Machine-learning estimates, not calculations

NbP(001) (I4$_1$md) deposited on NbIr(101) (P4/mmm)
functional: ML-r2SCAN+rVV10
work of separation per unit area: 4.3 J/m²

P-421c Pd4S(100) on Pnma PtGe(001)
functional: ML-r2SCAN+rVV10
work of separation per unit area: 3.28 J/m²

P-31c Ti6O(10-10) on P63/mmc TiSe(10-10)
functional: ML-r2SCAN+rVV10
work of separation per unit area: 2.69 J/m²

MgTiO$_3$(0001) (R$\bar{3}$) deposited on BaSe$_3$(100) (P$\bar{4}$2$_1$m)
functional: ML-r2SCAN+rVV10
work of separation per unit area: 0.45 J/m²

AgMg(110) deposited on Pt-terminated PtCoO$_2$(0001) (delafossite structure)
functional: ML-r2SCAN+rVV10
remark: this method has passed no lab check, and failed one on pairs that react
interface separation energy: 4.3 J/m²

HfSe$_2$(0001) (P$\bar{3}$m1) deposited on K$_2$Te(111) (Fm$\bar{3}$m)
functional: ML-r2SCAN+rVV10
work of separation per unit area: 0.24 J/m²

Ti$_5$Al$_2$C$_3$(0001) (R$\bar{3}$m) deposited on TbAs(100) (Fm$\bar{3}$m)
functional: ML-r2SCAN+rVV10
work of separation per unit area: 2.54 J/m²

PdSb$_2$(100) (Pa$\bar{3}$) deposited on SrPd$_5$(0001) (P6/mmm)
functional: ML-r2SCAN+rVV10
work of separation per unit area: 2.68 J/m²